Calculated results with some random noise added

We ran approximate HSE06 on a vacancy on the O site in rock-salt MgO and found that its charge transition level (+1/0) below the conduction band minimum is 2.6 eV.
We ran approximate HSE06 on Fe on Ga's site next to Li on Ga's site in β-Ga2O3 (space group C2/m) and found that its charge-conserving binding energy for Fe_Ga(0) + Li_Ga(-2) → Fe_Ga–Li_Ga(-2) is 0.22 eV.
We ran approximate HSE06 on the Y_B–V_B complex carrying total charge -3 in BN (space group F-43m) (zinc-blende) and found that its activation energy for migration (in all three dimensions) is 4.54 eV.
We ran approximate HSE06 on an Al vacancy beside Be substituting for Al in 2H-AlN (remark: Be_Al–v_Al(+2) can rearrange into a lower defect; the host may rearrange around Be_Al–v_Al(+2); Be_Al–v_Al can rearrange into a lower defect; v_Al can rearrange into a lower defect) and found that its binding energy of the complex formed via Be_Al(0) + v_Al(+1) + h⁺ → Be_Al–v_Al(+2) is 1.85 eV.
When a complex of W at a site normally held by Hf and N on the O sublattice at nearest-neighbour separation in HfZrO4 (space group Pc) (an ordered alloy) is calculated with approximate HSE06 (remark: a level of N_O–W_Hf may be missing), the fixed-charge binding energy for N_O(+1) + W_Hf(+2) → N_O–W_Hf(+3) is 0.52 eV.
We ran approximate HSE06 on a vacancy of P next to interstitial H in zinc-blende GaP (space group F-43m) (remark: v_P–H_i can rearrange into a lower defect) and found that its ε(+2/0) − E_V is 0.98 eV.
When P replacing a Si atom beside B in place of one C atom in 4H-SiC is calculated with approximate HSE06, the defect-pair binding energy for B_C(-1) + P_Si(+1) → B_C–P_Si(0) is 1.1 eV.
When the Cl_O-S_O pair in wurtzite ZnO is calculated with approximate HSE06, the binding energy (Fermi level at mid-gap) is 0.42 eV.
We ran approximate HSE06 on the Sn_Hf-Zr_Hf complex in baddeleyite-type HfO2 and found that its binding energy (positive if they attract) (Fermi level at the host's own trapped hole's level) is 0.12 eV.
When substitutional Sn on the Ga sublattice beside O on the N site in wurtzite GaN is calculated with approximate HSE06, the binding energy (Fermi level at the conduction band's bottom) is 0.68 eV.
We ran approximate HSE06 on the F_O-Sn_Ga complex in crystalline InGaZnO4, with Ga and Zn ordered in rows and found that its binding energy (Fermi level at the valence band's top) is -0.83 eV.
When Zr(i) [+4] in GeO2 (space group P42/mnm) (rutile) is calculated with approximate r2SCAN (remark: In r2SCAN a form with the displaced host atom further from the guest, or the host further rearranged, lies up to 0.6 eV below the lowest compact form), the energy barrier for diffusion (excluding formation) (in all three dimensions) is 1.62 eV.
We ran approximate HSE06 on Si occupying one Al site adjacent to a vacancy left by a missing O atom in corundum (Al2O3) (remark: Si_Al–v_O can rearrange into a lower defect) and found that its transition level above valence band (+1/-1) is 6.13 eV.
We ran approximate HSE06 on the Y_Ca substitutional defect next to a single Na atom replacing Ca in CaF2 (space group Fm-3m) and found that its binding energy of the +1 complex is -0.11 eV.
We ran approximate HSE06 on a V_O vacancy beside substitutional silicon on the zirconium sublattice in monoclinic ZrO2 (space group P21/c) and found that its energy lowering upon pairing, Si_Zr(0) + v_O(0) → Si_Zr–v_O(0) is 0.77 eV.
When a complex of O in place of one Se atom and P in place of one Se atom in 2H-WSe2 is calculated with approximate HSE06, the binding energy evaluated at mid-gap is 0.05 eV.